Estimated by a model fitted to DFT

Ta2C(01-11) (P-3m1) on top of NbB(010) (Cmcm) by estimated r2SCAN+rVV10 → work per unit area to separate the interface into two free surfaces 4.2 J m⁻²
Zr3AlN(001) (Cmcm) on top of ZnSe(100) (F-43m) by estimated r2SCAN+rVV10 (remark: this method failed a lab check: work of separation) → work per unit area to separate the interface into two free surfaces 2 J m⁻²
PaAs2(001) (P4/nmm) on top of NiAl(110) (Pm-3m) by estimated r2SCAN+rVV10 → work per unit area to separate the interface into two free surfaces 1.8 J m⁻²
Ag3Sn(021) (Pmmn) on top of Nb(110) (Im-3m) by estimated r2SCAN+rVV10 → work per unit area to separate the interface into two free surfaces 2.8 J m⁻²
SrAg5(10-10) (P6/mmm) on top of ScSb(100) (Fm-3m) by estimated r2SCAN+rVV10 → work per unit area to separate the interface into two free surfaces 1.2 J m⁻²
LaNbO4(110) (C2/c) on top of Nd2O3(0001) (P-3m1) by estimated r2SCAN+rVV10 → work per unit area to separate the interface into two free surfaces 1.2 J m⁻²
interface between V(110) and Sn-ended Zr2SnC(0001) by estimated r2SCAN+rVV10 (remark: this method has passed no lab check, and failed one on pairs that react) → reversible work per unit area to separate the interface into two free surfaces 3.7 J m⁻²
SrTiN2(001) (P4/nmm) on top of Xe(100) (Fm-3m) by estimated r2SCAN+rVV10 → work per unit area to separate the interface into two free surfaces 0.2 J m⁻²
C2/c Ta2O5(100) on P63/mmc K3P(10-10) by estimated r2SCAN+rVV10 → work per unit area to separate the interface into two free surfaces 0.8 J m⁻²
R-3m Bi(0001) on I4/m Nb21S8(110) by estimated r2SCAN+rVV10 → work per unit area to separate the interface into two free surfaces 2.3 J m⁻²
YAg(110) (Pm-3m) on top of MgF2(110) (P42/mnm) by estimated r2SCAN+rVV10 (remark: this method failed a lab check: work of separation) → work per unit area to separate the interface into two free surfaces 0.9 J m⁻²
BaSnF6(11-20) (R-3) on top of Ca4P2O(001) (I4/mmm) by estimated r2SCAN+rVV10 → work per unit area to separate the interface into two free surfaces 0.5 J m⁻²
LiPb(11-20) (R-3m) on top of Zr3AlN(021) (Cmcm) by estimated r2SCAN+rVV10 → work per unit area to separate the interface into two free surfaces 1.9 J m⁻²
Pnma GeS(100) on F-43m ZrCoBi(110) by estimated r2SCAN+rVV10 → work per unit area to separate the interface into two free surfaces 1.3 J m⁻²
NbGe2(0001) (P6222) on top of ThGe(100) (Fm-3m) by estimated r2SCAN+rVV10 → work per unit area to separate the interface into two free surfaces 2.6 J m⁻²
Fe3Al(100) (Fm-3m) on top of NaCl(100) (Fm-3m) by estimated r2SCAN+rVV10 (remark: this method failed a lab check: work of separation) → work per unit area to separate the interface into two free surfaces 0.5 J m⁻²
TaGe2(0001) (P6222) on top of SrMg2As2(0001) (P-3m1) by estimated r2SCAN+rVV10 (remark: this method failed a lab check: work of separation) → work per unit area to separate the interface into two free surfaces 1.2 J m⁻²
ScPt(110) (Pm-3m) on top of RbLaSe2(11-20) (R-3m) by estimated r2SCAN+rVV10 (remark: this method failed a lab check: work of separation) → work per unit area to separate the interface into two free surfaces 0.9 J m⁻²
Cr(110) (Im-3m) on top of GeO2(10-10) (P3121) by estimated r2SCAN+rVV10 (remark: this method failed a lab check: work of separation) → work per unit area to separate the interface into two free surfaces 3.4 J m⁻²
P63/mcm Sc5Si3(0001) on Fm-3m PtSn2(111) by estimated r2SCAN+rVV10 → work per unit area to separate the interface into two free surfaces 2.6 J m⁻²
Pm-3m MgAu(110) on I4/mcm Zr2Si(001) by estimated r2SCAN+rVV10 → work per unit area to separate the interface into two free surfaces 2.6 J m⁻²
Zr5Si3(10-10) (P63/mcm) on top of CoAl(110) (Pm-3m) by estimated r2SCAN+rVV10 → work per unit area to separate the interface into two free surfaces 4 J m⁻²
Fm-3m HfN(100) on P3121 IrGe4(10-11) by estimated r2SCAN+rVV10 → work per unit area to separate the interface into two free surfaces 2.4 J m⁻²
interface between RuAl(110) and Al-ended Nb2AlC(0001) by estimated r2SCAN+rVV10 (remark: this method has passed no lab check, and failed one on pairs that react) → reversible work per unit area to separate the interface into two free surfaces 4.3 J m⁻²